Properties predicted by machine learning for known or invented materials (not calculations):

With ML-r2SCAN meta-GGA, we obtain for the (115) facet of Y2Ga3Al (#69) a workfunction of 3.98 eV.
Calculations on Ag2S2O7 (C2/m) with ML-r2SCAN meta-GGA yield a predicted Eg of 2.71 eV.
With ML-r2SCAN meta-GGA, we obtain for the (100) facet of Pt4Mg3Sn (#216) a r²SCAN adsorption energy of H of -0.59 eV.
With ML-r2SCAN+rVV10 with HSE06 band edges, we obtain for V(110) on MgF2(110) (rutile structure) a Schottky barrier Φn of 2.61 eV.
Calculations on Ta3W on amorphous Al2O3 with ML-r2SCAN meta-GGA (remark: a learned potential made the glass; this method failed a lab check) yield an eWF of 3.89 eV.
With ML-HSE06 + spin-orbit coupling, we obtain for the interface of SiGe (87.5% Ge) with GaAs0.125P0.5625Sb0.3125, coherently strained to (001)-oriented Si0.75Ge0.25 (remark: this method failed a lab check) a VBO (first layer − the second layer) of 0.21 eV.
With ML-r2SCAN meta-GGA, we obtain for a neutral yttrium vacancy defect in Y3AuGe3 (#12) (Y-rich regime) a defect formation enthalpy ΔHf of 3.14 eV.
Calculations on SrZn3Ga (#107) with ML-r2SCAN meta-GGA yield a bulk modulus K of 57 GPa.